These calculated values have been blurred a little, so none is exact.

Estimated transition level below conduction band (+1/0) for the complex formed by a substitutional S impurity and a substitutional Sn impurity (S_Si–Sn_Si) in Si (silicon) (approximate HSE): about 0.35 eV.
Estimated conduction offset (film less substrate) for hexagonal WSe2 (0001) with a cubic AlP (110) overlayer (approximate r²SCAN+rVV10 with HSE06 band edges): about -0.34 eV.
For the interface between Al3Pt and Al2O3 (remark: a learned potential made the glass), the approximate r²SCAN unrelaxed work of separation is 1.9 J/m².
As for interstitial H diffusion in rutile titanium dioxide (+1 charge state) (remark: The test that the top is a first-order saddle didn't settle), the upper bound on the migration barrier (in all three dimensions) with approximate r²SCAN comes out at 1.4 eV.
According to approximate r²SCAN, the lowest energy found relative to the nearest pair (charge +3, 4.13 Å apart) for the complex formed by a F dopant on an O site and the O vacancy (F_O–V_O) in bixbyite indium oxide (Ia-3, No. 206) equals about 0.3 eV.
System: Mo0.75W0.25Se2 on MoSTe; functional: approximate r²SCAN+rVV10 with HSE06 band edges; electron barrier from the lower sheet into the upper: -0.8 eV.
The value we adopt for the approximate r²SCAN+rVV10 with HSE06 band edges valence offset (film less substrate) of cubic GaAs (110) with an orthorhombic Bi2SiO5 (100) overlayer is -2.38 eV.
Question: For the complex formed by a N dopant on a C site and an O dopant on a C site (N_C–O_C) in 4H-silicon carbide, what is the binding energy (positive if they attract) (between neutral defects) in approximate HSE? Answer: about 0.6 eV.
Approximate r²SCAN | the interface between La3Y and HfO2 (remark: a learned potential made the glass) | unrelaxed work of separation | about 3.85 J/m²
